Estimated by a model fitted to DFT

At the estimated HSE06 level, the 0 state of substitutional Hf on the Ge sublattice diffusing with a Ge vacancy in Ge (diamond-cubic) shows a diffusion barrier of 1.76 eV.